Estimates for ideal, clean interfaces

ML-estimated r2SCAN+rVV10 predicts that cubic NbO(100) covered by orthorhombic YGe(001) has a work of separation (WoS) of 2.48 J m-2.
ML-estimated r2SCAN+rVV10 gives P42/mnm CrO2(110) on Pm-3m CsCl(110) (remark: this method failed a lab check: work of separation) a work of separation (WoS) of 0.43 J m-2.
ML-estimated r2SCAN+rVV10 gives hexagonal Ti(10-10) covered by monoclinic NbTe2(10-1) a work of separation (WoS) of 2.17 J m-2.
ML-estimated r2SCAN+rVV10 predicts that hexagonal PtSn(10-10) covered by orthorhombic Pd7Se4(010) has a work of separation (WoS) of 2 J m-2.
ML-estimated r2SCAN+rVV10 predicts that P4/mbm Hf3Ge2(111) on P63/mmc Cd(0001) has a work of separation (WoS) of 2.08 J m-2.
ML-estimated r2SCAN+rVV10 predicts that cubic CdS(110) covered by tetragonal NbP(001) (remark: this method failed a lab check: work of separation) has a work of separation (WoS) of 2.26 J m-2.
ML-estimated r2SCAN+rVV10 predicts that cubic Ge(110) covered by tetragonal LaCuOS(001) has a work of separation (WoS) of 1.47 J m-2.
ML-estimated r2SCAN+rVV10 gives I-42m V3S(110) on Pm-3m LaMg(110) a work of separation (WoS) of 2.17 J m-2.
ML-estimated r2SCAN+rVV10 gives trigonal Nd2O2S(0001) covered by α-GaGeTe(0001) a work of separation (WoS) of 0.41 J m-2.
ML-estimated r2SCAN+rVV10 gives phase III KNO3(11-20) covered by tetragonal TiH2(101) (remark: this method failed a lab check: work of separation) a work of separation (WoS) of 0.87 J m-2.
ML-estimated r2SCAN+rVV10 predicts that rhombohedral RbLuS2(10-14) covered by tetragonal FeNi(100) (remark: this method failed a lab check: work of separation) has a work of separation (WoS) of 1.21 J m-2.
ML-estimated r2SCAN+rVV10 gives rhombohedral Bi2Se3(0001) covered by Heusler Co2FeSi(111) (remark: this method failed a lab check: work of separation) a work of separation (WoS) of 1.52 J m-2.
ML-estimated r2SCAN+rVV10 predicts that trigonal BaZnO2(10-12) covered by cubic CuI(100) has a work of separation (WoS) of 0.83 J m-2.
ML-estimated r2SCAN+rVV10 predicts that orthorhombic MgTi2O5(110) covered by triclinic HfZrO4(001) [baddeleyite (001)] has a work of separation (WoS) of 1.46 J m-2.
ML-estimated r2SCAN+rVV10 gives Pmmn Cu3Al(001) on P42/mnm GeO2(100) (remark: this method failed a lab check: work of separation) a work of separation (WoS) of 1.1 J m-2.
ML-estimated r2SCAN+rVV10 gives orthorhombic GdAlO3(110) covered by hexagonal NbAu2(10-10) (remark: this method failed a lab check: work of separation) a work of separation (WoS) of 2.58 J m-2.
ML-estimated r2SCAN+rVV10 predicts that Cmcm Zr3AlN(021) on Pm-3m CoGa(110) has a work of separation (WoS) of 3.62 J m-2.
ML-estimated r2SCAN+rVV10 gives trigonal Nd2O2Se(0001) covered by tetragonal CrO2(101) (remark: this method failed a lab check: work of separation) a work of separation (WoS) of 1.68 J m-2.
ML-estimated r2SCAN+rVV10 predicts that cubic Rb2TeCl6(100) covered by tetragonal Ba3SiO5(001) has a work of separation (WoS) of 0.42 J m-2.
ML-estimated r2SCAN+rVV10 gives α-Ti3AlC2(0001) covered by tetragonal TiSb2(112) a work of separation (WoS) of 3.52 J m-2.
ML-estimated r2SCAN+rVV10 predicts that orthorhombic K2S3(010) covered by hexagonal SrAg5(11-21) (remark: this method failed a lab check: work of separation) has a work of separation (WoS) of 1.35 J m-2.
ML-estimated r2SCAN+rVV10 predicts that cubic KBr(100) covered by orthorhombic ScAlN2(010) [wurtzite (10-10)] has a work of separation (WoS) of 0.58 J m-2.
ML-estimated r2SCAN+rVV10 gives cubic InSb(110) covered by rock-salt NdTe(100) (remark: this method failed a lab check: work of separation) a work of separation (WoS) of 0.85 J m-2.
ML-estimated r2SCAN+rVV10 gives monoclinic Sc2Si2O7(010) covered by rock-salt LaBi(100) (remark: this method failed a lab check: work of separation) a work of separation (WoS) of 0.84 J m-2.
ML-estimated r2SCAN+rVV10 predicts that Ce(001)/SrF2(111) (remark: this method failed a lab check: a work of adhesion's change between two substrates) has an interfacial cleavage energy of 0.71 J m-2.
ML-estimated r2SCAN+rVV10 predicts that P-6m2 WC(11-20) on Pbcn W2C(010) has a work of separation (WoS) of 5.69 J m-2.
ML-estimated r2SCAN+rVV10 gives L12 ThRh3(100) covered by β-Ta2N(11-2-1) a work of separation (WoS) of 5.18 J m-2.
ML-estimated r2SCAN+rVV10 predicts that P63/mmc PdTe(10-10) on P63mc CdS(11-20) (remark: this method failed a lab check: work of separation) has a work of separation (WoS) of 0.3 J m-2.
ML-estimated r2SCAN+rVV10 gives In(101)/MgTiO3(0001) (remark: this method failed a lab check: a work of adhesion's change between two substrates) an interfacial cleavage energy of 0.58 J m-2.
ML-estimated r2SCAN+rVV10 predicts that TiO2(112) (I41/amd) covered by chalcopyrite CuAlTe2(001) has a work of separation (WoS) of 0.25 J m-2.
ML-estimated r2SCAN+rVV10 predicts that hexagonal Nb3S4(10-10) covered by tetragonal W5Si3(100) has a work of separation (WoS) of 2.13 J m-2.
ML-estimated r2SCAN+rVV10 gives Cmcm SrSn(010) on F-43m AlAs(110) (remark: this method failed a lab check: work of separation) a work of separation (WoS) of 0.68 J m-2.